Estimated by a model fitted to DFT

## SiTe$_2$(0001)/Nb$_2$Se(100) junction
surrogate r²SCAN+rVV10 results
work of separation (WoS): 1.44 J m⁻²

## MoB(001)/Ni$_3$N(0001) junction
surrogate r²SCAN+rVV10 results
work of separation (WoS): 5.37 J m⁻²

## Pm-3m TbZn(111) on Pm-3m NdB6(111)
surrogate r²SCAN+rVV10 results
work of separation (WoS): 2.29 J m⁻²

## CuTe(001)/TaMoN(001) junction
surrogate r²SCAN+rVV10 results
work of separation (WoS): 1.1 J m⁻²

## LaPt$_2$(111)/Ba$_2$ZnAs$_2$(010) junction
surrogate r²SCAN+rVV10 results
remark: this method failed a lab check: work of separation
work of separation (WoS): 1.32 J m⁻²

## Au(111) coating on Mg-terminated cubic perovskite-structured KMgF$_3$(001)
surrogate r²SCAN+rVV10 results
remark: this method failed a lab check: a work of adhesion's change between two substrates
interfacial cleavage energy: 0.47 J m⁻²

## ScF$_3$(110)/InGaO$_3$(11$\bar{2}$0) junction
surrogate r²SCAN+rVV10 results
work of separation (WoS): 1.18 J m⁻²

## Ta$_4$N$_5$(100)/In(101) junction
surrogate r²SCAN+rVV10 results
work of separation (WoS): 1.62 J m⁻²

## Cmcm V2B3(111) on F-43m NiMnSb(111)
surrogate r²SCAN+rVV10 results
work of separation (WoS): 3.66 J m⁻²

## I4/mcm RbN3(100) on C2/m AlNbO4(001)
surrogate r²SCAN+rVV10 results
work of separation (WoS): 0.65 J m⁻²

## Ba$_2$HfS$_4$(001)/Ba$_2$OTe(001) junction
surrogate r²SCAN+rVV10 results
work of separation (WoS): 0.76 J m⁻²

## RuB$_2$(110)/Yb(100) junction
surrogate r²SCAN+rVV10 results
work of separation (WoS): 2.85 J m⁻²

## La(001) on PtSi(011) (MnP structure)
surrogate r²SCAN+rVV10 results
remark: this method has passed no lab check, and failed one on pairs that react
interfacial cleavage energy: 3.1 J m⁻²

## TiIr$_3$(110)/TiSi$_2$(021) (Cmcm) junction
surrogate r²SCAN+rVV10 results
work of separation (WoS): 5.32 J m⁻²

## Ti$_2$GaC(0001)/MgPdF$_6$(01$\bar{1}$2) junction
surrogate r²SCAN+rVV10 results
remark: this method failed a lab check: work of separation
work of separation (WoS): 8.04 J m⁻²

## Co$_2$MnGe(100)/MgAl$_2$O$_4$(100) junction
surrogate r²SCAN+rVV10 results
remark: this method failed a lab check: work of separation
work of separation (WoS): 2.45 J m⁻²

## Ta$_2$AlC(0001)/KPrTe$_2$(10$\bar{1}$4) junction
surrogate r²SCAN+rVV10 results
remark: this method failed a lab check: work of separation
work of separation (WoS): 1.48 J m⁻²

## HfSi(110)/Mg$_3$Nb$_6$O$_{11}$(11$\bar{2}$0) junction
surrogate r²SCAN+rVV10 results
remark: this method failed a lab check: work of separation
work of separation (WoS): 1.94 J m⁻²

## cubic ZrO$_2$(110)/Sr$_2$SnS$_4$(100) junction
surrogate r²SCAN+rVV10 results
work of separation (WoS): 0.84 J m⁻²

## HfMo$_2$(100)/BaO$_2$(001) junction
surrogate r²SCAN+rVV10 results
remark: this method failed a lab check: work of separation
work of separation (WoS): 5.18 J m⁻²

## Ti(0001)/LiO(10$\bar{1}$0) junction
surrogate r²SCAN+rVV10 results
remark: this method failed a lab check: work of separation
work of separation (WoS): 6.22 J m⁻²

## Ru(0001)/YZn(111) junction
surrogate r²SCAN+rVV10 results
work of separation (WoS): 3.6 J m⁻²

## NbPd$_3$(112)/Zr$_2$Ni(101) junction
surrogate r²SCAN+rVV10 results
work of separation (WoS): 3.89 J m⁻²

## Ta$_2$Ni(211)/NiSi(111) junction
surrogate r²SCAN+rVV10 results
work of separation (WoS): 4.86 J m⁻²

## LiPd(10$\bar{1}$0)/Nb$_3$B$_2$(111) junction
surrogate r²SCAN+rVV10 results
work of separation (WoS): 3.49 J m⁻²

## Pd$_3$Te$_2$(010)/SrNbO$_3$(100) junction
surrogate r²SCAN+rVV10 results
work of separation (WoS): 1.9 J m⁻²

## Ag(100)/CuAu$_3$(110) junction
surrogate r²SCAN+rVV10 results
work of separation (WoS): 2.43 J m⁻²

## SnNb$_2$O$_6$(100)/K$_2$Te(111) junction
surrogate r²SCAN+rVV10 results
work of separation (WoS): 0.76 J m⁻²

## P6/mmm NbB2(10-11) on Pm-3m Ti3InN(110)
surrogate r²SCAN+rVV10 results
work of separation (WoS): 4.48 J m⁻²

## fcc Au(100)/cubic Rb2PtCl6(111)
surrogate r²SCAN+rVV10 results
remark: this method failed a lab check: work of separation
work of separation (WoS): 0.47 J m⁻²

## Zr$_5$Al$_3$C(10$\bar{1}$0)/YB$_6$(110) junction
surrogate r²SCAN+rVV10 results
work of separation (WoS): 3.36 J m⁻²

## Sm(0001)/PbTi$_3$O$_7$(001) junction
surrogate r²SCAN+rVV10 results
remark: this method failed a lab check: work of separation
work of separation (WoS): 2.97 J m⁻²